Properties predicted by machine learning for real and hypothetical materials (not simulated directly):

ML-r2SCAN+rVV10 run on film of CoPt (001) [P4/mmm] on TiSi (110) [Pnma] finished: shortest distance across the interface = 2.3 Å
ML-r2SCAN+rVV10 run on I41md NbAs(101) on Pm-3m NdHg(111) finished: shortest distance across the interface = 2.7 Å
ML-r2SCAN+rVV10 run on film of LiTaO3 (11-20) [R3c] on BN (110) [F-43m] finished: shortest distance across the interface = 1.5 Å
ML-r2SCAN+rVV10 run on film of Mo (110) [Im-3m] on VN (100) [Fm-3m] finished: shortest distance across the interface = 2.1 Å
ML-r2SCAN+rVV10 run on film of La2BiO2 (101) [I4/mmm] on AlP (110) [F-43m] finished: shortest distance across the interface = 1.8 Å
ML-r2SCAN+rVV10 run on Fm-3m LaS(100) on Pnma NdScO3(101), fit 2 finished: shortest distance across the interface = 2.4 Å
ML-r2SCAN+rVV10 run on Pnma NiSi(011) on Fm-3m Cu(111), fit 3 finished: shortest distance across the interface = 2.2 Å
ML-r2SCAN+rVV10 run on film of W (100) [Im-3m] on WP (10-10) [P-6m2] finished: shortest distance across the interface = 2.3 Å
ML-r2SCAN+rVV10 run on film of AlGaAs2 (112) [P-4m2] [zincblende (110)] on YCuO2 (11-20) [P6_3/mmc] finished: shortest distance across the interface = 1.8 Å
ML-r2SCAN+rVV10 run on film of NiO (100) [Fm-3m] on AlN (10-10) [P6_3mc] finished: shortest distance across the interface = 1.9 Å
ML-r2SCAN+rVV10 run on film of MoO2 (100) [P4_2/mnm] on ZrO2 (111) [Fm-3m] finished: shortest distance across the interface = 1.9 Å
ML-r2SCAN+rVV10 run on film of IrO2 (101) [P4_2/mnm] on Ba2In2O5 (100) [Ima2] finished: shortest distance across the interface = 1.9 Å
ML-r2SCAN+rVV10 run on film of MgF2 (110) [P4_2/mnm] on Cu (111) [Fm-3m], lattice match 2 finished: shortest distance across the interface = 2.2 Å
ML-r2SCAN+rVV10 run on P42/mnm TaO2(100) on Cc Cu2GeS3(010), fit 2 finished: shortest distance across the interface = 1.9 Å
ML-r2SCAN+rVV10 run on film of SrMg2N2 (10-11) [P-3m1] on SrIn2P2 (0001) [P6_3/mmc] finished: shortest distance across the interface = 2.2 Å
ML-r2SCAN+rVV10 run on Pm-3m FeNi3(111) on P-3m1 CaMg2N2(0001) finished: shortest distance across the interface = 2.1 Å
ML-r2SCAN+rVV10 run on film of WC (10-11) [P-6m2] on ZrSi2 (021) [Cmcm] finished: shortest distance across the interface = 2.0 Å
ML-r2SCAN+rVV10 run on I4/mcm Mo5Si3(100) on P4/nmm LaCuOS(001) finished: shortest distance across the interface = 2.3 Å
ML-r2SCAN+rVV10 run on P-3m1 TiTe2(0001) on Pnma LaRhO3(100) finished: shortest distance across the interface = 2.6 Å
ML-r2SCAN+rVV10 run on film of MoSi2 (110) [I4/mmm] on FeP2 (001) [Pnnm] finished: shortest distance across the interface = 2.3 Å
ML-r2SCAN+rVV10 run on film of Mn3Ga (001) [I4/mmm] on LaSb (100) [Fm-3m] finished: shortest distance across the interface = 2.7 Å
ML-r2SCAN+rVV10 run on film of PtAl (111) [P2_13] on Ba3V2O8 (0001) [R-3m] finished: shortest distance across the interface = 1.8 Å
ML-r2SCAN+rVV10 run on film of BiNbO4 (110) [Pnna] on PrH2 (111) [Fm-3m] finished: shortest distance across the interface = 2.1 Å
ML-r2SCAN+rVV10 run on film of NdScO3 (100) [Pnma] on Se (10-10) [P3_121] finished: shortest distance across the interface = 2.3 Å
ML-r2SCAN+rVV10 run on film of SiC (110) [F-43m] on W5Si3 (100) [I4/mcm] finished: shortest distance across the interface = 2.0 Å
ML-r2SCAN+rVV10 run on film of GaAs (110) [F-43m] on Ca2Ge (011) [Pnma] finished: shortest distance across the interface = 2.5 Å
ML-r2SCAN+rVV10 run on P42/mnm TiO2(110) on I-42d CuInS2(101) finished: shortest distance across the interface = 2.2 Å
ML-r2SCAN+rVV10 run on film of Tl2PtCl6 (110) [Fm-3m] on GeTe (11-20) [R3m] finished: shortest distance across the interface = 2.7 Å
ML-r2SCAN+rVV10 run on P-3m1 NiTe2(0001) on Pnnm OsP2(101) finished: shortest distance across the interface = 2.5 Å
ML-r2SCAN+rVV10 run on film of Sc2C (01-11) [P-3m1] on MgSe (100) [Fm-3m] finished: shortest distance across the interface = 2.2 Å
ML-r2SCAN+rVV10 run on film of ZrIr3 (111) [Pm-3m] on ZnPtF6 (01-12) [R-3] finished: shortest distance across the interface = 2.0 Å
ML-r2SCAN+rVV10 run on P21/c Co2Al9(001) on Pnma YF3(010) finished: shortest distance across the interface = 1.9 Å